Estimated by a model fitted to DFT

Task: estimate the surrogate r2SCAN+rVV10 result for the α2-Ti₃Al(101̄0)/tetragonal LuPO₄(100) interface (remark: this method failed a lab check: work of separation).
Answer: work of separation W_sep 1.3 J/m^2

Task: estimate the surrogate r2SCAN+rVV10 result for Pm-3m VTc(100) on P4/nmm LaOF(100) (remark: this method failed a lab check: work of separation).
Answer: work of separation W_sep 1.7 J/m^2

Q: What does surrogate r2SCAN+rVV10 give for P63/mmc Er(10-10) on P4/nmm SnO(001) (remark: this method failed a lab check: work of separation)?
A: The work of separation W_sep is 1.5 J/m^2.

Task: estimate the surrogate r2SCAN+rVV10 result for the monoclinic Sc₂Si₂O₇(110)/half-Heusler LiAlSi(110) interface.
Answer: work of separation W_sep 0.8 J/m^2

Task: estimate the surrogate r2SCAN+rVV10 result for the rutile RuO₂(110)/trigonal Ag₂F(011̄1) interface.
Answer: work of separation W_sep 1.8 J/m^2

Q: What does surrogate r2SCAN+rVV10 give for P63/mmc Ti3SiC2(0001) on I4/mmm Gd2BiO2(001)?
A: The work of separation W_sep is 3.5 J/m^2.

Q: What does surrogate r2SCAN+rVV10 give for Pm-3m NbIr3(110) on Fm-3m TaN(100)?
A: The work of separation W_sep is 4.1 J/m^2.

Q: What does surrogate r2SCAN+rVV10 give for Pnma NiGe(001) on P-62m Pt2Ge(10-10)?
A: The work of separation W_sep is 2.8 J/m^2.

Q: What does surrogate r2SCAN+rVV10 give for the tetragonal Nb₃B₂(110)/α-MoB(001) interface?
A: The work of separation W_sep is 5 J/m^2.

Task: estimate the surrogate r2SCAN+rVV10 result for the hexagonal InGaO₃(0001)/rhombohedral Cs₂O(101̄4) interface.
Answer: work of separation W_sep 0.9 J/m^2

Task: estimate the surrogate r2SCAN+rVV10 result for the orthorhombic Pd₇Se₄(010)/rhombohedral RbTmS₂(0001) interface (remark: this method failed a lab check: work of separation).
Answer: work of separation W_sep 0.4 J/m^2

Q: What does surrogate r2SCAN+rVV10 give for Fm-3m NbC(100) on Pnnm Zr2Se(010)?
A: The work of separation W_sep is 2.4 J/m^2.